Machine-learning estimates for real and hypothetical materials

ML-r2SCAN+rVV10 predicts that a-SnZrGaOx (Sn:Zr:Ga = 41:38:21) (remark: a learned potential made the glass) has a density of 5.90 g/cm³.

ML-r2SCAN+rVV10 predicts that amorphous Al65Si35 oxynitride with 38% N (remark: a learned potential made the glass) has a density of 3.00 g/cm³.

ML-r2SCAN+rVV10 gives a-SiTiLiOx (Si:Ti:Li = 39:31:30) (remark: a learned potential made the glass) a density of 2.83 g/cm³.

ML-r2SCAN meta-GGA gives Fe–Nb–Ta metallic glass (61 at.% Fe, 24 at.% Nb and 15 at.% Ta) (remark: a learned potential made the glass) a density of 9.78 g/cm³.

ML-r2SCAN+rVV10 gives a-Ge–Si–Sb–Te (23 at.% Ge, 38 at.% Si, 7 at.% Sb and 32 at.% Te) (remark: a learned potential made the glass) a density of 4.56 g/cm³.

ML-r2SCAN+rVV10 gives a-Ta–Ge–Se (9 at.% Ta, 19 at.% Ge and 72 at.% Se) (remark: a learned potential made the glass) a density of 4.59 g/cm³.

ML-r2SCAN+rVV10 predicts that amorphous Hf24Se38Te38 (remark: a learned potential made the glass) has a density of 6.68 g/cm³.

ML-r2SCAN+rVV10 gives a-SiAlTiSrOx (Si:Al:Ti:Sr = 69:17:8:6) (remark: a learned potential made the glass) a density of 2.56 g/cm³.

ML-r2SCAN+rVV10 gives amorphous Si15Ge7Te78 (remark: a learned potential made the glass) a density of 5.03 g/cm³.

ML-r2SCAN+rVV10 gives a-Ta–Ge–Se (37 at.% Ta, 29 at.% Ge and 34 at.% Se) (remark: a learned potential made the glass) a density of 9.12 g/cm³.

ML-r2SCAN+rVV10 predicts that a-GeTaOx (Ge:Ta = 72:28) (remark: a learned potential made the glass) has a density of 4.90 g/cm³.

ML-r2SCAN+rVV10 predicts that a-AlMgHfOx (Al:Mg:Hf = 39:34:27) (remark: a learned potential made the glass) has a density of 5.32 g/cm³.

ML-r2SCAN meta-GGA gives amorphous W59Ir37Au4 (remark: a learned potential made the glass) a density of 16.65 g/cm³.

ML-r2SCAN+rVV10 predicts that a-ZnSiTiAlOx (Zn:Si:Ti:Al = 41:37:12:10) (remark: a learned potential made the glass) has a density of 3.65 g/cm³.

ML-r2SCAN+rVV10 predicts that amorphous titanium bismuth oxide (Bi/(Ti+Bi) = 0.22) (remark: a learned potential made the glass) has a density of 5.29 g/cm³.

ML-r2SCAN+rVV10 gives a-AlHfSiZrOx (Al:Hf:Si:Zr = 41:39:13:7) (remark: a learned potential made the glass) a density of 6.02 g/cm³.